Rough figures, taken from calculations and perturbed at random

Crystal; Symmetry; System; Functional; Result
quartz-type GeO2; -; diffusing S interstitials in charge state +2; approximate r2SCAN; migration barrier (in all three dimensions) 1.42 eV
InGaZnO4; P2/m; migration of interstitial Fe, ordered crystalline, charge +3, unpaired electrons: 5; approximate HSE06; activation energy for migration (along [0 1 0]) 1.43 eV
HfZrO4; -; interstitial Pd atom with charge 0, ordered ferroelectric; approximate r2SCAN; energy barrier for diffusion (excluding formation) (along [1 0 0]) 1.29 eV
Si; Fd-3m; interstitial Ni in charge state 0, diamond-cubic; approximate r2SCAN; migration energy (in all three dimensions) 0.68 eV